formula  symmetry  functional  mean linear thermal expansion at 300 K by r2SCAN [10⁻⁶/K]
Rh$_3$Ni$_3$Fe$_2$  Pmna  ML-r2SCAN, quasi-harmonic to first order  10.5